Output of a DFT surrogate for materials that may not exist:

| formula | space group | functional | Young's modulus [GPa] |
|---|---|---|---|
| SmCu2Al | Pnma, No. 62 | ML-r2SCAN | 102 |